# Neural-network predictions for possibly hypothetical materials (not calculations)

Crystal, Space group, Theory, CB spin-splitting coefficient α [eV Å]
C20H32O2Si4, P-1, ML-r²SCAN + spin-orbit coupling, 0.0000
Na2CaC2O6, P3121, ML-r²SCAN + spin-orbit coupling, 0.0321
Mg2K2Si2O7, P-31m, ML-r²SCAN + spin-orbit coupling, 0.0000
magnesium strontium telluride (Mg3SrTe4), Cmmm, ML-r²SCAN + spin-orbit coupling, 0.0000
silver gallium titanium telluride (Ag3GaTiTe4), P-43m, ML-r²SCAN + spin-orbit coupling, 0.2698
Sb24H42As2Br2Pd, P-1, ML-r²SCAN + spin-orbit coupling, 0.0000
Ga14H8AgN5, C2/c, ML-r²SCAN + spin-orbit coupling, 0.0000
RbNb2H3Se3S2, R-3m, ML-r²SCAN + spin-orbit coupling, 0.0000
Ga26H18I2Ba2Pd, P-1, ML-r²SCAN + spin-orbit coupling, 0.0000
C4H10CaS2O10, C2/c, ML-r²SCAN + spin-orbit coupling, 0.0000
YO2H2F, P21/m, ML-r²SCAN + spin-orbit coupling, 0.0000
In2GeI3Cl3, P42/nmc, ML-r²SCAN + spin-orbit coupling, 0.0000
barium gallium chloride (BaGa2Cl8), P2/c, ML-r²SCAN + spin-orbit coupling, 0.0000
actinium rhodium hydride (AcRhH6), R-3m, ML-r²SCAN + spin-orbit coupling, 0.0000
Pb7VAlTi7O32, P4122, ML-r²SCAN + spin-orbit coupling, 0.0279
MoCs2O2Se2, P21/c, ML-r²SCAN + spin-orbit coupling, 0.0000
NaSn2BiCl8, P-1, ML-r²SCAN + spin-orbit coupling, 0.0000
lithium tin oxide (Li4SnO4), Cmcm, ML-r²SCAN + spin-orbit coupling, 0.0000
nickel gallium fluoride (Ni2GaF7), Pnma, ML-r²SCAN + spin-orbit coupling, 0.0000
calcium yttrium niobium oxide (Ca2YNbO6), C2/m, ML-r²SCAN + spin-orbit coupling, 0.0000
Zn3Mn2KCsS2O12, Pm, ML-r²SCAN + spin-orbit coupling, 0.0416
RaSr2CaSi2O8, P-3m1, ML-r²SCAN + spin-orbit coupling, 0.0000
rubidium aluminum nitride (Rb3Al2N3), P21/m, ML-r²SCAN + spin-orbit coupling, 0.0000
Al3Mg4Li5O6F10, Pnma, ML-r²SCAN + spin-orbit coupling, 0.0000
ZnCu2SiSeS3, Cm, ML-r²SCAN + spin-orbit coupling, 0.0833
Ca4Sb2O9, P-3c1, ML-r²SCAN + spin-orbit coupling, 0.0000
cesium silver gold selenide (CsAg2AuSe2), C2/m, ML-r²SCAN + spin-orbit coupling, 0.0000
silver thallium radium oxide (AgTlRaO3), C2/c, ML-r²SCAN + spin-orbit coupling, 0.0000
NbTe8RuSe2I4, R-3, ML-r²SCAN + spin-orbit coupling, 0.0000
Ni10H10N4OS, P-1, ML-r²SCAN + spin-orbit coupling, 0.0000
lanthanum aluminum sulfide (LaAlS3), P21/c, ML-r²SCAN + spin-orbit coupling, 0.0000
La3Ca3Sb3S6N2Cl6, P21/m, ML-r²SCAN + spin-orbit coupling, 0.0000